A fitted model's guesses for possibly hypothetical materials (not calculations).

ML-r²SCAN run on amorphous Ti31Ge25Te44 (remark: a learned potential made the glass) finished: static relative permittivity = 22.7
ML-r²SCAN run on a-As46Ge54 (remark: a learned potential made the glass) finished: static relative permittivity = 21.3
ML-r²SCAN run on amorphous Zn67Ge20W13 oxide (remark: a learned potential made the glass) finished: static relative permittivity = 12.2
ML-r²SCAN run on amorphous Ta65P19K16 oxide (remark: a learned potential made the glass) finished: static relative permittivity = 13.5
ML-r²SCAN run on a-ZrO2-La2O3-HfO2 (17 mol% La2O3 and 11.7 mol% HfO2, balance ZrO2) (remark: a learned potential made the glass) finished: static relative permittivity = 24.0
ML-r²SCAN run on a-W0.77Si0.23O2.77 (remark: a learned potential made the glass) finished: static relative permittivity = 9.0
ML-r²SCAN run on a-SiO2-B2O3-MgO (13.5 mol% MgO and 12.4 mol% B2O3, balance SiO2) (remark: a learned potential made the glass) finished: static relative permittivity = 4.30
ML-r²SCAN run on a-SiO2-GeO2-Ga2O3-ZnO (25.9 mol% GeO2, 15.1 mol% ZnO and 8.1 mol% Ga2O3, balance SiO2) (remark: a learned potential made the glass) finished: static relative permittivity = 6.00
ML-r²SCAN run on a-SnO2-TeO2-ZnO (30 mol% TeO2 and 24 mol% ZnO, balance SnO2) (remark: a learned potential made the glass) finished: static relative permittivity = 15.3
ML-r²SCAN run on a-SiO2-La2O3-Al2O3 (24.5 mol% La2O3 and 11.6 mol% Al2O3, balance SiO2) (remark: a learned potential made the glass) finished: static relative permittivity = 11.6
ML-r²SCAN run on a-Se71Sn21Te8 (remark: a learned potential made the glass) finished: static relative permittivity = 13.2
ML-r²SCAN run on a-Si0.59Al0.41OxNy (N/(N+O) = 0.05) (remark: a learned potential made the glass) finished: static relative permittivity = 5.46
ML-r²SCAN run on a-Bi2O3-B2O3-BaO (29.1 mol% BaO and 23.9 mol% B2O3, balance Bi2O3) (remark: a learned potential made the glass) finished: static relative permittivity = 17.5
ML-r²SCAN run on amorphous Sb34In8Te54Ag4 (remark: a learned potential made the glass) finished: static relative permittivity = 40.4
ML-r²SCAN run on a-Al2O3-Lu2O3-Nb2O5-La2O3 (20 mol% Lu2O3, 8 mol% Nb2O5 and 4 mol% La2O3, balance Al2O3) (remark: a learned potential made the glass) finished: static relative permittivity = 11.6
ML-r²SCAN run on a-Ge41Se32Sn27 (remark: a learned potential made the glass) finished: static relative permittivity = 30.6
ML-r²SCAN run on a-Si0.57Te0.43O2 (remark: a learned potential made the glass) finished: static relative permittivity = 9.0
ML-r²SCAN run on a-S53Ta24Te23 (remark: a learned potential made the glass) finished: static relative permittivity = 18.5
ML-r²SCAN run on As35Mo52Nb13 metallic glass (remark: a learned potential made the glass) finished: static relative permittivity = 18.3
ML-r²SCAN run on a-Ta2O5-TiO2-Nb2O5 (34.7 mol% TiO2 and 5 mol% Nb2O5, balance Ta2O5) (remark: a learned potential made the glass) finished: static relative permittivity = 21.2
ML-r²SCAN run on a-La0.47Si0.46B0.07OxNy (N/(N+O) = 0.18) (remark: a learned potential made the glass) finished: static relative permittivity = 15.2
ML-r²SCAN run on a-Si0.75Sr0.15Al0.1OxNy (N/(N+O) = 0.41) (remark: a learned potential made the glass) finished: static relative permittivity = 7.8
ML-r²SCAN run on a-H30N25Zr45 (ρ = 1.985 g/cm³) (remark: a learned potential made the glass) finished: static relative permittivity = 17.4
ML-r²SCAN run on a-In13Si41Te46 (remark: a learned potential made the glass) finished: static relative permittivity = 16.3